A fitted model's guesses

Task: estimate the ML-HSE06 result for trigonal Li₂Hf₅Ca₁₀Si₄S₁₈ (P3m1).
Answer: predicted band gap 0.18 eV

Q: What does ML-HSE06 give for monoclinic Fe₈O₉(OH)₆ (C2)?
A: The predicted band gap is 3.20 eV.

Q: What does ML-HSE06+D3 give for trigonal Cu₄Zr₂HI₄Br (P3m1)?
A: The predicted band gap is 0.93 eV.

Task: estimate the ML-DD-RSH-CAM with spin-orbit coupling result for triclinic C₁₄H₁₂N₂O₅ (P1̄).
Answer: predicted band gap 4.55 eV